Task: estimate the ML-DD-r2SCANH with spin-orbit coupling result for HfZrFe<sub>2</sub>Ru<sub>2</sub>Si<sub>2</sub> (P-4m2, No. 115).
Answer: predicted band gap 0.8 eV

Task: estimate the ML-DFT (r2SCAN) result for Hg<sub>2</sub>BeZnS<sub>4</sub> (I-42m, No. 121).
Answer: bulk elastic modulus 72 GPa